Machine-learning estimates, not calculations

Within ML-estimated HSE06, the Sb_C–Oᵢ complex in 4H-silicon carbide (remark: shallow levels aren't counted) is found to have a (3+/+) defect level above the top of the valence band of 0.21 eV.
Within ML-HSE06, the Mo_Si–Kᵢ complex in zircon-type hafnium silicate (remark: shallow levels aren't counted) is found to have a (3+/2+) defect level above the top of the valence band of 2.69 eV.
The Be_Zr–Sr_Hf complex in ordered Hf₀.₅Zr₀.₅O₂ [Pc, No. 7] (compositionally ordered alloy) was studied in estimated HSE06 (remark: shallow levels aren't counted), where its (2-/4-) defect level above the top of the valence band equals 2.12 eV.
Within estimated r2SCAN, Pt migration by the interstitial mechanism in GeO2 [P3121] (α-quartz, charge +1) is found to have a migration barrier of 0.74 eV.
Within ML-HSE06, Na on Hf's site next to interstitial O in monoclinic HfO2 [P21/c] is found to have a binding energy Eb (energy cost of separating the pair) for Na_Hf′′′ + Oᵢ′′ -> (Na_Hf-Oᵢ)′′′′′ of -0.66 eV.
B on Mg's site next to interstitial O in MgO [Fm-3m] was studied in ML-HSE06 (remark: shallow levels aren't counted), where its (+/-) defect level above the top of the valence band equals 3.5 eV.
V_Zr-mediated Sb_Zr diffusion in ZrO₂ (zirconia) [P4₂/nmc, No. 137] (tetragonal, -3 charge state) was studied in surrogate HSE06, where its migration barrier equals 3.17 eV.
Within estimated HSE06, Se on O's site next to interstitial O in α-quartz SiO2 [P3221] is found to have a binding energy Eb (energy cost of separating the pair) for Se_O• + Oᵢ• -> (Se_O-Oᵢ)•• of 2.94 eV.
Within estimated HSE06, C on Al's site next to Re on Al's site in α-Al2O3 [R-3c] is found to have a binding energy Eb (energy cost of separating the pair) for neutral pair from neutral constituents of 1.93 eV.
Within ML-HSE06, N migration by the vacancy mechanism in ZnS [F-43m] (zinc-blende, on S's site, paired with a vacancy of S, charge -1) is found to have a migration barrier of 2.71 eV.
Within ML-predicted HSE06, the B_Al–W_Al complex in AlN (aluminum nitride) (remark: shallow levels aren't counted) is found to have a (+/0) defect level above the top of the valence band of 3.91 eV.
Within ML-predicted HSE06, Na on Mo's site next to a vacancy of S in 2H-MoS2 [P63/mmc] is found to have a binding energy Eb (energy cost of separating the pair) for Na_Mo′′ + V_S× -> (Na_Mo-V_S)′′ of 1.27 eV.
The Li_In–W_Zn complex in InGaZnO₄ (IGZO) [P2/m, No. 10] (compositionally ordered alloy) was studied in surrogate HSE06, where its binding energy Eb (energy cost of separating the pair) for Li_In′′ + W_Zn•••• -> (Li_In-W_Zn)•• equals 2.58 eV.
The As_Zn–Cu_Zn complex in ZnO (zinc oxide) was studied in ML-estimated HSE06, where its binding energy Eb (energy cost of separating the pair) for neutral pair from neutral constituents equals 0.59 eV.
V_Ga-mediated Ag_Ga diffusion in GaN (gallium nitride) (-5 charge state) was studied in ML-estimated r2SCAN, where its migration barrier equals 2.13 eV.
Within ML-predicted HSE06, the Mo_B–Y_B complex in c-boron nitride (remark: shallow levels aren't counted) is found to have an acceptor ionization energy (0/-) of 4.91 eV.
Within ML-predicted HSE06, interstitial Cr next to interstitial Na in diamond cubic Si [Fd-3m] (remark: shallow levels aren't counted) is found to have a (2+/+) defect level above the top of the valence band of 0.66 eV.
Si on Ce's site next to Sn on Ce's site in ceria (CeO2) [Fm-3m] was studied in ML-predicted HSE06, where its binding energy Eb (energy cost of separating the pair) for Si_Ce• + Sn_Ce× -> (Si_Ce-Sn_Ce)• equals 0.36 eV.
C on La's site next to La on Al's site in rhombohedral LaAlO3 [R-3c] was studied in ML-HSE06 (remark: shallow levels aren't counted), where its (2+/+) defect level below the bottom of the conduction band equals 4.52 eV.
Within surrogate r2SCAN, Sb diffusing interstitially in Sc₂O₃ (scandium oxide) [Ia-3, No. 206] (bixbyite, +1 charge state) is found to have a migration barrier of 1.17 eV.
Within ML-predicted HSE06, the C_O–Zr_Sn complex in rutile tin dioxide (remark: shallow levels aren't counted) is found to have a (2+/-) defect level above the top of the valence band of 2.7 eV.
The Lu_Si–V_Si complex in beta-silicon nitride [P6₃/m, No. 176] was studied in ML-HSE06, where its binding energy Eb (energy cost of separating the pair) for Lu_Si′ + V_Si′′′ -> (Lu_Si-V_Si)′′′′ equals -0.36 eV.
The Al_Si–Br_O complex in zircon (ZrSiO₄) was studied in ML-HSE06 (remark: shallow levels aren't counted), where its (2+/+) defect level above the top of the valence band equals 0.5 eV.
Within ML-estimated HSE06, Sn on Cd's site next to interstitial vanadium (V, which isn't a vacancy) in zinc-blende CdTe [F-43m] (remark: shallow levels aren't counted) is found to have a (3+/+) defect level below the bottom of the conduction band of 1.06 eV.
The Sn_Ge–Feᵢ complex in zincblende Si₀.₅Ge₀.₅ (compositionally ordered alloy) was studied in ML-HSE06, where its binding energy Eb (energy cost of separating the pair) for p-type limit, EF = Ev equals 0.09 eV.
Within ML-HSE06, the I_O–La_Si complex in Si₂N₂O (disilicon dinitride oxide) [Cmc2₁, No. 36] is found to have a binding energy Eb (energy cost of separating the pair) for I_O′ + La_Si′ -> (I_O-La_Si)′′ of 0.15 eV.
Within estimated HSE06, the Sb_Ga–Zr_Ga complex in GaP (gallium phosphide) is found to have a binding energy Eb (energy cost of separating the pair) for Sb_Ga× + Zr_Ga′ -> (Sb_Ga-Zr_Ga)′ of 0.39 eV.
Within surrogate HSE06, the Al_Ga–As_O complex in β-gallium oxide [C2/m, No. 12] (remark: shallow levels aren't counted) is found to have an acceptor ionization energy (0/-) of 2.67 eV.
Within ML-HSE06, the Zn_Ge–V_Ge complex in Ge (germanium) (remark: shallow levels aren't counted) is found to have an acceptor ionization energy (0/-) of 0.06 eV.